Neural-network predictions for known or invented materials:

[ML-DFT-HSE06] amorphous Ta₂₉.₂Mg₁.₅O₅₈.₉N₁₀.₄ (remark: a learned potential made the glass): estimated band gap (tail states included) = 3.66 eV